Surrogate-model predictions

{"formula": "monoclinic hafnium dioxide", "sg": "P21/c", "case": "(C_Hf + Nb_Hf) complex", "xc": "estimated HSE06", "remark": "shallow levels aren't counted", "charge-state transition level (+4/+3) under the CBM [eV]": 5.62}